ML-r²SCAN+U predicts that NiV3O8 (P1) (remark: without LO-TO splitting) has a highest phonon wavenumber at q = 0 (without LO–TO splitting) of 925 cm⁻¹.
ML-r2SCAN predicts that amorphous Hf0.39Mg0.32Zr0.22La0.07O0.928N0.478 (remark: a learned potential made the glass) has a static dielectric constant of 21.
ML-r2SCAN gives the (001) surface of ZnCo3Zr4 (Pmm2) a H adsorption energy (r2SCAN) of -0.9 eV.
an ML model of a dielectric-dependent hybrid + spin-orbit coupling gives SrHf0.5Ge0.5O3/CaZrO3 on LSAT(001) (remark: this method failed a lab check) a ΔEc (second layer relative to the first layer) of -0.8 eV.